| compound | space group | functional | remark | result |
|---|---|---|---|---|
| NaMg2I5(001) | I4/mcm | ML-r2SCAN+rVV10 | - | γ_surf 0.15 J/m² |
| β-Al1.25In0.25Ga0.5O3/β-AlIn0.25Ga0.75O3 on β-AlGaO3(−201) | - | an ML model of a dielectric-dependent hybrid + SOC | this method failed a lab check | band offset VBM(β-Al1.25In0.25Ga0.5O3) − VBM(β-AlIn0.25Ga0.75O3) -0.07 eV |
| NiCrGe2 | Amm2 | ML-r²SCAN | - | predicted energy gap 0.00 eV |
| AgGa5Te8 | P-42m | ML-r2SCAN+rVV10 | - | average lattice thermal conductivity κL at room temperature without isotope scattering (Boltzmann transport equation, r2SCAN) 2.66 W/m-K |
| stack with a mixed oxide of calcium (75%) and germanium (25%) between amorphous SiO2 and amorphous HfO2 | - | ML-r²SCAN | a learned potential made the glass; this method failed a lab check; the HfO2 is largely crystalline | ΔVT -0.689 V |
| TiNb3Ga4 | Pmn2_1 | ML-r²SCAN | - | Drude plasma frequency 2.74 eV |
| a-Se63In26Ge7S4 | - | ML-r2SCAN+rVV10 | a learned potential made the glass | E 26.5 GPa |
| Gd5Ru19Si12 | P-62m | ML-r²SCAN | - | shear modulus 88 GPa |
| LiW2Si | F-43m | ML-r²SCAN | - | incompressibility 205 GPa |
| SrUO2(SeO3)2 | P-1 | ML-r²SCAN | - | predicted energy gap 2.29 eV |
| Mg4Sn4Rh | C2/m | ML-r²SCAN | - | Drude plasma frequency 4.53 eV |
| amorphous Zr30Hf29Y22Nb19 oxide | - | ML-r²SCAN | a learned potential made the glass | dielectric constant κ (static) 21.6 |